Estimates for ideal, clean interfaces

Formula & Functional & Remark & Work of separation [J/m²] \\
\hline
ZnGeAs$_{2}$ (100) [I$\bar{4}$2d] grown on BaMoO$_{4}$ (001) [I4$_{1}$/a] & ML-r2SCAN+rVV10 & - & 0.68 \\
KBr (110) [Fm$\bar{3}$m] grown on K$_{2}$Pt (110) [Fm$\bar{3}$m] & ML-r2SCAN+rVV10 & - & 0.41 \\
CsCl (110) [Pm$\bar{3}$m] grown on YCuO$_{2}$ (11$\bar{2}$2) [P6$_{3}$/mmc] & ML-r2SCAN+rVV10 & - & 0.76 \\
TiPtSn (110) [F$\bar{4}$3m] grown on Bi$_{2}$Sn$_{2}$O$_{7}$ (110) [Fd$\bar{3}$m] & ML-r2SCAN+rVV10 & - & 1.76 \\
ScGe$_{2}$ (010) [Cmcm] grown on Ge$_{3}$N$_{4}$ (10$\bar{1}$0) [P31c] & ML-r2SCAN+rVV10 & this method failed a lab check: work of separation & 2.76 \\
P21 Te2O5(10-1) on R-3m RbHoSe2(10-14) & ML-r2SCAN+rVV10 & - & 0.93 \\
PdCoO$_{2}$ (0001) [R$\bar{3}$m] grown on RbAlF$_{4}$ (001) [P4/mbm] & ML-r2SCAN+rVV10 & this method failed a lab check: work of separation & 0.41 \\
TmTl (100) [Pm$\bar{3}$m] grown on InPO$_{4}$ (011) [Cmcm] & ML-r2SCAN+rVV10 & this method failed a lab check: work of separation & 3.7 \\